compound; space group; case; theory; remark; result
Li3NbTe2S2; Cmm2; Li on Nb's site; ML-r2SCAN+rVV10 with HSE06 band edges; further charges may be stable; acceptor ionization energy (0/−) 1.24 eV
Dy2GeI2; R-3m, No. 166; -; ML-r2SCAN+D4; -; modulus of rigidity (G) 15.9 GPa
Mg4Pa6O19; I23, No. 197; -; ML-HSE; -; estimated band gap 4.30 eV
AgZn/α-Ga2O3(0001) interface; -; -; ML-r2SCAN with HSE06 band edges; this method failed a lab check; ΦBn 1.11 eV
amorphous Sr/Zr/Nb-doped TiO2 (11 cation % Sr, 6 cation % Zr and 5 cation % Nb); -; -; ML-r2SCAN with HSE06's shift; "a learned potential made the glass; this method failed a lab check"; estimated optical gap E_opt from Tauc extrapolation 4.12 eV
barium orthostannate (001)/BaCu2O2(001); -; -; ML-r2SCAN+rVV10 with HSE06 band edges; -; valence-band edge of Ba2SnO4 above that of BaCu2O2 -1.44 eV
Ir3Ru/hafnium silicate stack; -; -; ML-r²SCAN; a learned potential made the glass; ideal work of separation with unrelaxed surfaces 0.98 J m-2
Mg2Cd2SSe3; C2, No. 5; sulfur monovacancy, in the growth that favours it most; ML-r2SCAN+rVV10 with HSE06 band edges; further charges may be stable; midgap formation energy 1.64 eV
a-Hf28.4La11.6O31.8N28.2; -; -; ML-r2SCAN+rVV10; a learned potential made the glass; E 124 GPa
indium(101) coating on yttrium disilicate (111); -; -; ML-r2SCAN+rVV10; this method failed a lab check; interface separation energy 0.50 J m-2
Hg2BeS3; Cmc21, No. 36; -; ML-r2SCAN+rVV10; without LO-TO splitting; ω_max(Γ) 526 cm-1
Co2As; I4/mcm; (101) surface; ML-RPBE; -; C adsorption energy (RPBE) 2.35 eV